Estimates from a network trained on simulations for real and hypothetical materials (not first-principles results):

RbCuHfSe3 (Cmcm) | ML-r2SCAN meta-GGA | vibrational free energy (1000 K): -477 meV/atom
CaGeP2O8 (C2/m) | ML-r2SCAN meta-GGA | vibrational free energy (1000 K): -136 meV/atom
Zn2Nb3Pa3 (Pna21) | ML-r2SCAN meta-GGA | vibrational free energy (1000 K): -476 meV/atom
ScAgBaS3 (P21/m) | ML-r2SCAN meta-GGA | vibrational free energy (1000 K): -404 meV/atom
Li2CdGe7Pb9Se22 (P-1) | ML-r2SCAN meta-GGA | vibrational free energy (1000 K): -517 meV/atom
Mn2CoGa (F-43m) | ML-r2SCAN meta-GGA | vibrational free energy (1000 K): -339 meV/atom
sodium hexanitritorhodate(III) (Na3Rh(NO2)6) (R-3m) | ML-r2SCAN meta-GGA | vibrational free energy (1000 K): -185 meV/atom
ScAgO2 (P63/mmc) | ML-r2SCAN+U | vibrational free energy (1000 K): -263 meV/atom